* La(IO$_3$)$_3$ (P$\bar{1}$): ML-r2SCAN meta-GGA bulk elastic modulus 31.9 GPa
* Cr(110) deposited on wurtzite-type BeO(10$\bar{1}$0): ML-r²SCAN+rVV10 with HSE06 band edges n-SBH 4.99 eV
* ZrB$_5$Al (P4/mmm), neutral B-site vacancy (V$_{B}$), B-rich regime: ML-r2SCAN meta-GGA formation energy E$_f$ 0.20 eV
* sanbornite (BaSi$_2$O$_5$), O interstitial (O$_{i}$): ML-HSE06 hybrid DFT (remark: further charges may be stable) (0/1-) acceptor level above the valence band 3.13 eV
* C$_2$H$_6$O$_6$Zn (P2$_1$/c), (10$\bar{2}$) facet: an ML model of the study of adsorption in HSE06 (starting from r²SCAN's structures) HSE06 adsorption energy of H$_2$O -0.66 eV
* Ba$_2$Pt (R$\bar{3}$m): ML-r2SCAN meta-GGA intrinsic resistivity at 300 K 24.7 μΩ·cm
* TiMn$_3$Tc$_2$Ni$_2$Br$_4$O$_{21}$ (P$\bar{1}$): ML-r²SCAN+U bulk elastic modulus 43.5 GPa
* LiMgGaP$_2$ (Fdd2), (310) facet: ML-r²SCAN+rVV10 ionization potential (IP) 4.71 eV